Calculated results with some random noise added

approximate r2SCAN gives Li(i) [+1] in HfO2 [Pca21] (polar orthorhombic) an energy barrier for diffusion (excluding formation) (along [0 0 1]) of 1.04 eV.
approximate HSE06 predicts that Y on Ga moving with a neighbouring V_Ga in the -3 charge state in GaP (zinc-blende) has a migration energy (in all three dimensions) of 2.61 eV.
approximate DFT-r2SCAN predicts that interstitial vanadium diffusion in corundum Al₂O₃ (q=+2, unpaired electrons: 3) has a migration barrier (along [0 0 1]) of 3.85 eV.
approximate r2SCAN gives the -1 state of N on interstitial sites in MgO (rock-salt) a migration barrier (in all three dimensions) of 1.69 eV.
approximate r2SCAN gives the interstitial B atom in TiC [Fm-3m] (rock-salt) a migration barrier (in all three dimensions) of 1.01 eV.
approximate r2SCAN predicts that Ni on the Zn site paired with a Zn vacancy in the -2 charge state in ZnTe [F-43m] (zinc-blende, unpaired electrons: 2) has a kinetic barrier to long-range diffusion (in all three dimensions) of 1.46 eV.
approximate r2SCAN predicts that Fe in interstitial configuration in charge state 0 in ZrO2 (monoclinic, unpaired electrons: 2) has a long-range migration barrier (within the (1 0 0) plane) of 1.78 eV.
approximate r2SCAN gives the 0 state of diffusing Cr interstitials in AlN (wurtzite) (remark: At the highest saddle the closed shell isn't the lowest electronic state; If the spin changes on the way, to 4 unpaired electrons, the barrier in r2SCAN could be as low as 1.31 eV; If the spin changes on the way, to 4 unpaired electrons, the barrier in HSE06 could be as low as 1.23 eV; If the spin changes on the way, to 2 unpaired electrons, the barrier in r2SCAN in the smaller cell could be as low as 1.58 eV) a migration barrier (within the (0 0 1) plane) of 2.91 eV.
approximate r2SCAN gives interstitial hydrogen diffusion in Sc2O3 [Ia-3] (bixbyite, charge +1) a long-range migration barrier (in all three dimensions) of 0.21 eV.
approximate HSE06 predicts that Au(i) carrying total charge +1 in GaN [P63mc] (wurtzite) has an activation energy for migration (within the (0 0 1) plane) of 1.61 eV.
approximate HSE06 predicts that the H interstitial with charge +1 in C (diamond-cubic) has a rate-limiting migration barrier (in all three dimensions) of 0.28 eV.
approximate r2SCAN gives Mg migration by the vacancy mechanism in Ga2O3 [C2/m] (β-phase, on Ga's site, paired with a vacancy of Ga, charge -4) (remark: The guest and the vacancy have formal charges of one sign, so they may repel, and be kept together only by the definition) a migration barrier (along [0 1 0]) of 1.91 eV.
approximate r2SCAN gives W interstitial in charge state 0 in zinc-blende ZnS (remark: The program warned of excitonic_instability at the lowest form or on the highest hop, so an electronic state may not be the lowest; At the highest saddle the closed shell isn't the lowest electronic state; If the spin changes on the way, to 4 unpaired electrons, the barrier in r2SCAN could be as low as 0.61 eV; If the spin changes on the way, to 4 unpaired electrons, the barrier in HSE06 could be as low as 0.64 eV; If the spin changes on the way, to 2 unpaired electrons, the barrier in r2SCAN in the smaller cell could be as low as 0.98 eV) an energy barrier for diffusion (excluding formation) (in all three dimensions) of 1.43 eV.
approximate r2SCAN gives Ru on the Ir site paired with a Ir vacancy in fcc Ir a rate-limiting migration barrier (in all three dimensions) of 2.9 eV.
approximate r2SCAN predicts that Se on the As site paired with a As vacancy in charge state 0 in zinc-blende BAs (remark: In r2SCAN the search met a form with two or more host atoms on other elements' sites, 4.9 eV under the path's top; The r2SCAN search in 64 sites also met a path whose top is at only about 6.1 eV; The program warned of unstable_filling at the lowest form or on the highest hop, so an electronic state may not be the lowest; At the highest saddle the closed shell isn't the lowest electronic state) has a rate-limiting migration barrier (in all three dimensions) of 5.72 eV.
approximate HSE06 predicts that Ag interstitial in charge state +1 in Si3N4 [P63/m] (β-phase) has a migration barrier (along [0 0 1]) of 0.1 eV.
approximate r2SCAN gives the -3 state of the B_Y–V_Y complex in rhombohedral YOF (remark: The lowest form's or the saddle's largest moves, in the smaller cell and then in HSE06, add up to over 0.8 Å, so HSE06's value is less sure) a migration barrier (within the (0 0 1) plane) of 3.2 eV.
approximate r2SCAN predicts that Cu_W bound to a nearest-neighbour W vacancy in W [Im-3m] (bcc) has a migration barrier (in all three dimensions) of 2.09 eV.
approximate HSE06 predicts that interstitially diffusing P in charge state +1 in CdTe [F-43m] (zinc-blende) (remark: At the highest saddle the closed shell isn't the lowest electronic state) has a migration energy (in all three dimensions) of 0.64 eV.
approximate r2SCAN gives C migration by the interstitial mechanism in TiO2 [I41/amd] (anatase, charge +4) a migration barrier (in all three dimensions) of 1.36 eV.
approximate r2SCAN gives the +2 state of Si_int in WSe2 [P63/mmc] (bulk 2H) an energy barrier for diffusion (excluding formation) (within the (0 0 1) plane) of 1.03 eV.
approximate HSE06 gives S hopping via vacancies in Y2O3 [Ia-3] (bixbyite, on O's site, paired with a vacancy of O, charge 0) (remark: At the highest saddle the closed shell isn't the lowest electronic state) a diffusion barrier (in all three dimensions) of 2.29 eV.
approximate r2SCAN gives Ni(i)(0) in wurtzite BeO a migration barrier (within the (0 0 1) plane) of 0.39 eV.
approximate HSE06 predicts that In_Al–V_Al pair carrying total charge -3 in zinc-blende AlAs has a rate-limiting migration barrier (in all three dimensions) of 2.42 eV.